Sr₆MgCd₂Bi₃Sb₃ [#36], temperature: 300; ML-r2SCAN+rVV10; isotopically pure average lattice thermal conductivity at 300 K (r2SCAN, BTE) 1.00 W/(m·K)
Ba₂InF₇ [#15]; ML-HSE06; ε∞ 2.34
Li₂RaP₂ [#1]; ML-r2SCAN (remark: without LO-TO splitting); highest optical phonon frequency at Γ 480 cm⁻¹
BaAs₂ [#212], calculated at 300 K; ML-r2SCAN; isotopically pure κph 0.60 W/(m·K)